Crystal & Space group & Functional & Average electron effective mass [m₀] \\
\hline
C$_{16}$H$_{12}$BF$_4$FeNO$_2$ & P-1 & ML-r²SCAN+rVV10 & 8.4 \\
Ba$_3$Cl$_{17}$PaPu$_3$ & P-1 & ML-r²SCAN+rVV10 & 16.9 \\
Al$_2$O$_5$ & P-1 & ML-r²SCAN+U+rVV10 & 2.24 \\
Cl$_6$K$_2$PbSr & P2$_1$2$_1$2 & ML-r²SCAN+rVV10 & 1.37 \\
In$_2$La$_3$Np$_4$O$_{26}$Sc$_4$ & P-1 & ML-r²SCAN & 22.8 \\
GeN$_3$S$_2$Se$_2$ & Pm & ML-r²SCAN+rVV10 & 1.37 \\
GaPaSr2O8 & Cmmm & ML-r²SCAN & 5.4 \\
F$_2$H$_9$O$_4$Si$_8$W$_3$ & P2$_1$ & ML-r²SCAN+rVV10 & 2.8 \\
C20H10O18Nd2 & P-1 & ML-r²SCAN+rVV10 & 5.8 \\
CH4N3Rb & Pnma & ML-r²SCAN+rVV10 & 1.36 \\
F$_5$GaNi & P2$_1$/c & ML-r²SCAN+U & 3.4 \\
wurtz-stannite Cu$_2$HgS$_4$Si & - & ML-r²SCAN & 0.201 \\
GeNa$_2$PbSe$_4$ & Cm & ML-r²SCAN & 0.53 \\
FGe$_2$NRa$_6$ & P2$_1$/c & ML-r²SCAN+rVV10 & 0.33 \\
ordered Cs$_{0.5}$Rb$_{0.5}$Mo$_2$AuO$_8$ & P-3m1 & ML-r²SCAN & 9.6 \\
Fr$_3$K$_3$O$_{16}$Pa$_4$Rh$_2$ & C2/c & ML-r²SCAN+U & 12.8 \\
CdCl$_2$Tl & R3m & ML-r²SCAN+rVV10 & 0.49 \\
HO$_6$OsSr$_2$ & P1 & ML-r²SCAN & 3.6 \\
LiO$_9$P$_3$Sr & P-1 & ML-r²SCAN & 0.55 \\
Ag2InBS4 & I-4 & ML-r²SCAN & 0.216 \\
BaMnNd$_2$O$_5$ & I4/mcm & ML-r²SCAN+U & 1.00 \\
Fe$_5$Mg$_3$O$_{18}$V$_3$ & C2/m & ML-r²SCAN+U & 9.4 \\
C32H16GeI2Al8 & P-1 & ML-r²SCAN+rVV10 & 1.99 \\
BaSr3Ge2 & P21/m & ML-r²SCAN & 0.28 \\
AgGa$_2$NaS$_4$ & I-4 & ML-r²SCAN & 0.249 \\
ordered RbCaUBr$_{3.6}$Cl$_{2.4}$ & P4/mmm & ML-r²SCAN+U+rVV10 & 4.7 \\
Ag$_2$I$_{10}$PtPu & P-1 & ML-r²SCAN+rVV10 & 6.0 \\
GaNaO$_2$ & Pbca & ML-r²SCAN & 0.38 \\
As$_2$S$_5$ & C2/c & ML-r²SCAN+rVV10 & 0.89 \\
CsK(OH)2 & P21 & ML-r²SCAN+rVV10 & 0.44 \\
F$_8$Mn$_3$V & Cmcm & ML-r²SCAN+U+rVV10 & 0.56 \\
F$_9$Rb$_3$SrZn$_2$ & P-3m1 & ML-r²SCAN & 0.51 \\